Estimated by a model fitted to DFT

| Formula | Theory | Work of separation (WoS) [J/m^2] |
|---|---|---|
| rhombohedral Pd20Te7(11-20) on a cubic Ir(110) substrate | ML-estimated r2SCAN+rVV10 | 3.74 |